Estimates for ideal, clean interfaces

| Formula | Functional | Remark | Work of separation W_sep [J/m²] |
|---|---|---|---|
| orthorhombic CuSe2(001) on a trigonal ZrS2(0001) substrate | ML-predicted r²SCAN+rVV10 | this method failed a lab check: work of separation | 0.29 |
| tetragonal Pt2Si(101) on a cubic Mo3Si(111) substrate | ML-predicted r²SCAN+rVV10 | - | 4.43 |
| hexagonal NbN(10-10) on a hexagonal PtSb(10-11) substrate | ML-predicted r²SCAN+rVV10 | - | 1.23 |
| Ir(001) in contact with LaPO4(010) | ML-predicted r²SCAN+rVV10 | this method failed a lab check: a work of adhesion's change between two substrates | 0.86 |
| cubic ZnTe(100) on an orthorhombic PtGeSe(010) substrate | ML-predicted r²SCAN+rVV10 | - | 0.7 |
| γ-Ni(111) on a hexagonal AuSn(10-10) substrate | ML-predicted r²SCAN+rVV10 | - | 2.42 |
| SnSe(100) (Pnma) on a rhombohedral MoS2(0001) substrate | ML-predicted r²SCAN+rVV10 | - | 0.33 |
| I-42m Cu2ZnSiTe4(110) on Pm-3m CsAu(110) | ML-predicted r²SCAN+rVV10 | - | 0.67 |
| C2/m Pt3Si(11-1) on I4/mmm VNi3(112) | ML-predicted r²SCAN+rVV10 | - | 4.42 |
| monoclinic Ta2Se3(10-1) on an orthorhombic ScGe2(010) substrate | ML-predicted r²SCAN+rVV10 | - | 1.23 |
| Cmcm LaRh(001) on P63/mmc Sr(10-11) | ML-predicted r²SCAN+rVV10 | - | 1.34 |
| F-43m InAs(110) on Pm-3m Sr3BiN(110) | ML-predicted r²SCAN+rVV10 | - | 0.7 |
| Sc(0001) in contact with Ta2C(01−12) | ML-predicted r²SCAN+rVV10 | this method has passed no lab check, and failed one on pairs that react | 3.62 |
| hexagonal Ru(0001) on a hexagonal Ti3Se4(10-10) substrate | ML-predicted r²SCAN+rVV10 | - | 2.26 |
| antifluorite Ir2P(100) on a defect chalcopyrite ZnIn2Se4(001) substrate | ML-predicted r²SCAN+rVV10 | this method failed a lab check: work of separation | 2.33 |
| Pnma TiSi(210) on Pbcn W2C(010) | ML-predicted r²SCAN+rVV10 | - | 4.26 |